Values estimated by a neural network:

Crystal; Space group; System; Theory; Remark; Result
amorphous La50Nb31Si19 oxide; -; -; ML-r2SCAN+rVV10; a learned potential made the glass; formation energy -3.38 eV/atom
BL SrBi2O4; -; -; ML-r2SCAN+rVV10; this method failed a lab check; work of separation 0.353 J/m²
Cu3Zn2Si; P63/mmc; -; ML-r2SCAN; -; predicted band gap 0.00 eV
SrHfO3/AgNbO3 heterojunction on LaScO3(001); -; -; an ML model of a dielectric-dependent hybrid with spin–orbit coupling; this method failed a lab check; electron barrier from the first layer into the second -2.90 eV
MgH4C4O6; I4mm; v_O migration, ion charge: -2, path: the easiest; ML-r2SCAN on a learned potential's paths; -; migration barrier 0.84 eV
Al8BC5; R-3m; (0001) slab; ML-r2SCAN+rVV10; -; surface energy 1.23 J/m²
SrPd3Ag2; P6/mmm; -; ML-r2SCAN; -; plasma frequency 4.22 eV
NaNbO3/Ba0.5Ca0.5Sn0.75Ge0.25O3 heterojunction on NaTa0.75Nb0.25O3(001); -; -; an ML model of a dielectric-dependent hybrid with spin–orbit coupling; this method failed a lab check; hole barrier from the first layer into the second 0.31 eV
CuAu (101)/C-terminated Ti3AlC (111) (antiperovskite structure) stack; -; -; ML-r2SCAN+rVV10; this method failed a lab check; work of separation 3.18 J/m²
Cs2AgPtCl6; Fm-3m; -; ML-r2SCAN; -; plasma frequency 2.46 eV
C6H3N3O9; P21; (102) slab, from the bulk band edges; ML-HSE06; -; ionization energy 8.14 eV
Au3Co on amorphous SiO2; -; -; ML-r2SCAN; "a learned potential made the glass; this method failed a lab check"; effective work function 4.73 eV
amorphous Si3B5Se2; -; -; ML-r2SCAN+rVV10; a learned potential made the glass; formation energy 0.01 eV/atom
MoRh6Zn5; Cmmm; (010) slab; ML-r2SCAN; -; surface energy 1.83 J/m²
AgRhO2; R-3m; O-site N, at the chemical potential limit most favorable to the defect; ML-r2SCAN with HSE06 band edges; further charges may be stable; formation energy with Fermi level in mid gap 2.46 eV
GaB26As27; F-43m; -; ML-r2SCANh; -; electronic permittivity 9.0